Estimated by a model fitted to DFT

Task: estimate the ML-estimated HSE06 result for a Nb–Sr defect pair (Nb_Hf–Sr_Hf) in ferroelectric orthorhombic hafnium dioxide.
Answer: binding energy Eb for Nb_Hf⁺ + Sr_Hf⁺ -> (Nb_Hf-Sr_Hf)²⁺ (positive means attraction) 0.18 eV